Estimates, from a fitted model

For each compound: ML-estimated Debye temperature [K]; ML-estimated bulk modulus [gigapascals]; ML-estimated Young's modulus [GPa]
Cs₀.₉Fe₀.₇₅Co₀.₂₅As 180, 26, 36
LuSb₃As (space group P4/nmm, no. 129) 200, 60, 71
Re2.95Ir0.05Ge7 400, 170, 250
Rb₀.₅Na₀.₅F (space group Fm3̄m, no. 225) 310, 35, 48
Fe₂GeC 430, 170, 200
BaP2HF13 230, 18, 23
LaNiRu4 (space group Fd-3m) 270, 180, 150
Zr₂CuBi₃ 220, 80, 100
Sr₃ZnSiO₆ 420, 100, 130
SrSbO 240, 49, 63
EuB₀.₃₂Pd₂.₆Pt₀.₄ 220, 140, 120
Pb₀.₈Sn₀.₂₁Se₀.₇₉Te₀.₂ 180, 48, 64
HoSi₂Ir₁₀ 300, 300, 310
Ti3C 490, 140, 190
La₃SSb₅ 230, 65, 79
Ba₂DyRuO₆ 420, 140, 190
GaGdGe 300, 78, 110
LuSi7Os3Ir4 350, 240, 270
Pt0.8Cu0.2 270, 250, 200
Ba₂ZnP₂ 240, 43, 58
Cl₃Cs₃I₄Mg₂ 140, 18, 21
LiMg2Al 430, 42, 62
Ba3Ta2CuO9 370, 140, 180
Ce₄PdSi₁₂ 380, 100, 150